This document contains no calculations or measurements, only machine-learned estimates of what each named method would give. Some random noise has been added.

Result for SiGe, ordered as zinc blende (the real alloy is random) containing the Ag_Ge substitutional defect and one Zn atom in place of a host Si atom as nearest neighbours, ML-predicted HSE06 level, pair binding energy (neutral charge states, negative if unbound): 1.01 eV.
The ML-predicted HSE06 number for the binding energy (energy released when two neutral defects form a neutral pair) of the Sb-on-Ge substitution directly beside interstitial Ta in germanium is 0.1 eV.
Our ML-predicted r2SCAN estimate of the minimum segregation energy (interface minus semiconductor interior, at the most favourable site) for Sb at a site normally held by Si at the interface of Au5Sn on SiGe(110) (remark: an idealized interface) is about -1.1 eV.
In this work, the best-site segregation energy for In on the Si sublattice at the interface that SiGe(110) forms with PdSi (remark: an idealized interface) at the ML-predicted r2SCAN level is -1.7 eV.
Next is Sn substituting for Si at the interface of TaNi2 on Si(111) (remark: an idealized interface), where ML-predicted r2SCAN puts the solute segregation energy (energy with the dopant at its preferred interface site less that with it in the semiconductor) at -0.4 eV.
Here the interfacial work of separation (both surfaces relaxed, impurity retained by the one that binds it more strongly) for an overlayer of Rh(001) on tetragonal zirconia-type HfO2(001) with O at an areal density of 11.0 nm^-2 at the buried interface (remark: not checked against measurements) is given by ML-predicted r2SCAN as 0.4 J/m2.
For the nearest-neighbour configuration of the Zn_Si substitutional defect and a single Sb atom replacing Si in SiGe (remark: all defects neutral), we find the ML-predicted HSE06 pairwise binding energy to be 1.6 eV.
Within ML-predicted HSE06, the pair binding energy (energy of the isolated neutral defects minus that of the neutral pair) for Fe at a site normally held by Mo and the Pt interstitial in adjacent positions in the MoS2 (P63/mmc) lattice comes to about 1.2 eV.
Result for a single Li interstitial at the buried interface of TaSi2 (CrSi2 type)-covered Ge(111) (remark: an idealized interface), ML-predicted r2SCAN level, segregation energy (minimum dopant energy over interface sites minus its energy within the semiconductor): -0.3 eV.
With exchange and correlation described by ML-predicted r2SCAN, the interfacial segregation energy for the Cr interstitial located at the Si(110)/Y boundary (remark: an idealized interface) is about -2.79 eV.
The ML-predicted HSE06 neutral-pair binding energy (positive when the pair is more stable than its separate neutral parts) for the Hf_In substitutional defect next to the Zr-on-In substitution in zinc-blende InP is 0.3 eV.
For one Li atom in place of a host Si atom paired with vanadium substituting for Ge at nearest-neighbour distance in SiGe (F-43m), the binding energy (neutral pair relative to its separate neutral parts, positive if bound) expected from ML-predicted HSE06 is 2.10 eV.
The pair dissociation energy (energy needed to split the neutral pair into isolated neutral defects) for a single Mn atom replacing Ge in the first coordination shell of Pt at a site normally held by Ge in Ge, according to ML-predicted HSE06, is 0.26 eV.
Density functional theory with ML-predicted r2SCAN puts the segregation energy for substitutional P at the amorphous Al0.6Nd0.4O1.5/Si(001) interface (remark: an idealized interface; a learned potential made the glass) at -0.4 eV.
Result for the Hf interstitial at the interface of Pb on Si(111) (remark: an idealized interface), ML-predicted r2SCAN level, dopant segregation energy (best interface site relative to the semiconductor interior, negative if the interface is preferred): about -1.71 eV.
The table lists the ML-predicted r2SCAN dopant segregation energy (best interface site relative to the semiconductor interior, negative if the interface is preferred) for substitutional P at the Ge(110) face beneath a layer of Ni3Sn4 (remark: an idealized interface) as about -1.26 eV.
